1. Mn$_{5}$Ge$_{2}$ (Ibam): ML-DFT (r2SCAN) formation energy per atom -0.16 eV per atom
2. amorphous Al–La–Si–Ti–O (25 at.% Al, 6.2 at.% La, 5.4 at.% Si, 1.9 at.% Ti and 61.5 at.% O): an ML model of a learned potential mass density ρ$_{m}$ 3.54 g/cm³
3. cubic ScAl$_{3}$(110)/tetragonal Sr$_{4}$P$_{2}$O(101) interface: ML-r2SCAN+rVV10 with HSE06 band edges (remark: this method failed a lab check) Schottky barrier to the conduction band 0.33 eV
4. GeSe monolayer in contact with In(101): ML-r2SCAN+rVV10 with HSE06 band edges (remark: this method failed a lab check) Schottky barrier to the conduction band 0.72 eV
5. B$_{2}$RuO$_{5}$ (Pnma): ML-DFT (r2SCAN) incompressibility 143 GPa
6. Fm-3m CsH(110) on C2/c Ba2ZnO3(001), fit 3: ML-r2SCAN+rVV10 (remark: this method failed a lab check) work per unit area to separate the interface into two free surfaces 0.67 J/m²
7. Bi$_{2}$Ca$_{2}$Te$_{5}$ (P$\bar{3}$m1), $\mathrm{Li_{Ca}}$, in the growth environment that most promotes this defect: ML-r2SCAN+rVV10 with HSE06 band edges (remark: further charges may be stable) formation energy for E$_{F}$ in the middle of the band gap -0.23 eV
8. ZrTa5C5 (Cm): ML-DFT (r2SCAN) incompressibility 277 GPa
9. InKO$_{2}$ (10$\bar{1}$4) surface (P6$_{3}$/mmc): an ML model of the study of adsorption in HSE06+D4 (starting from r2SCAN's structures) energy change on fluorine adsorption using the HSE06 hybrid functional with Grimme's D4 dispersion 0.77 eV
10. BeSiAs2 (I-42d): ML-DFT (r2SCAN) ε$_{∞}$ (r2SCAN) 9.6
11. MnMg$_{20}$As$_{12}$ (Im$\bar{3}$): ML-hybrid DFT (HSE06) estimated energy gap 1.06 eV
12. Ti5Ge3 (P63/mcm), neutral Ti vacancy, Ti-rich: ML-DFT (r2SCAN) energy of formation 2.27 eV
13. In$_{0.5}$Al$_{0.5}$As/AlP$_{0.4375}$Sb$_{0.5625}$ interface, (001) orientation, at the in-plane lattice constant of CdSe: ML-HSE06 with spin–orbit coupling (remark: this method failed a lab check) valence band offset E$_{v}$(In$_{0.5}$Al$_{0.5}$As) − E$_{v}$(AlP$_{0.4375}$Sb$_{0.5625}$) -0.19 eV
14. interface between LaSn and amorphous SiO$_{2}$: ML-DFT (r2SCAN) (remark: a learned potential made the glass) unrelaxed W$_{sep}$ 1.71 J/m²
15. amorphous InAlSe (atomic ratio In:Al:Se = 52:22:26): ML-r2SCAN+rVV10 (remark: a learned potential made the glass) formation energy -0.33 eV per atom
16. Ag, dilute solid solution of manganese: ML-DFT (r2SCAN) enthalpy of solution from the pure element 0.21 eV
17. cubic BaSnO$_{3}$(100)/cubic AlSb(110) heterojunction: ML-r2SCAN+rVV10 with HSE06 band edges valence band offset E$_{v}$(BaSnO$_{3}$) − E$_{v}$(AlSb) -2.74 eV
18. In$_{2}$SrP$_{2}$ (P6$_{3}$/mmc), $\mathrm{C_{P}}$: ML-hybrid DFT (HSE06) (remark: further charges may be stable) acceptor ionization energy (0/−) 0.00 eV
19. amorphous GeSbTeSe (atomic ratio Ge:Sb:Te:Se = 22:11:42:25): ML-DFT (r2SCAN) (remark: a learned potential made the glass) static dielectric constant ε$_{0}$ 22.0
20. NbYCa$_{2}$O$_{6}$ (100) surface (Pc), from the bulk band edges: ML-DFT (r2SCAN) IP 6.26 eV
21. TlVF4 (C2/c): ML-r2SCAN+U (remark: without LO-TO splitting) highest phonon wavenumber at q = 0 (without LO–TO splitting) 585 cm^-1
22. Ca3VN3 (Cmcm), C on N's site, in the growth that favours it most: ML-r2SCAN with HSE06 band edges (remark: further charges may be stable) formation energy for E$_{F}$ in the middle of the band gap 1.16 eV
23. interface between CaAu$_{5}$ and ZnO(0001): ML-r2SCAN with HSE06 band edges (remark: this method failed a lab check) Schottky barrier to the conduction band -0.16 eV
24. crystalline HfTaN2 on amorphous HfSiO4 with 7 O/nm² between them: ML-DFT (r2SCAN) (remark: a learned potential made the glass) unrelaxed W$_{sep}$ 3.51 J/m²
25. Al, dilute solid solution of molybdenum: ML-DFT (r2SCAN) enthalpy of solution from the pure element -0.88 eV
26. ordered SrSn$_{0.5}$Si$_{1.5}$ (010) surface (Fmmm): ML-DFT (r2SCAN) electron work function 3.25 eV
27. Zr$_{2}$HfO$_{6}$ (Pbca): ML-DFT (r2SCAN) average electron effective mass 2.35 m₀
28. cubic Cu(111)/cubic ScNiBi(100) interface: ML-r2SCAN+rVV10 with HSE06 band edges (remark: this method failed a lab check) Schottky barrier to the conduction band 0.25 eV
29. W$_{5}$V$_{4}$Nb$_{2}$ (012) surface (P$\bar{1}$): ML-DFT (r2SCAN) γ$_{surf}$ 3.15 J/m²
30. ordered Ba$_{0.5}$Ca$_{0.5}$TiO$_{3}$ (P2$_{1}$2$_{1}$2): ML-r2SCANh high-frequency dielectric constant 5.08
31. SrTi0.75Ge0.25O3/NaNbO3 on NaNbO3(001): an ML model of a dielectric-dependent hybrid with spin–orbit coupling (remark: this method failed a lab check) valence band offset E$_{v}$(SrTi$_{0.75}$Ge$_{0.25}$O$_{3}$) − E$_{v}$(NaNbO$_{3}$) 0.32 eV
32. TiSrSeO$_{6}$ (P312): ML-DFT (r2SCAN) (remark: without LO-TO splitting) highest phonon wavenumber at q = 0 (without LO–TO splitting) 711 cm^-1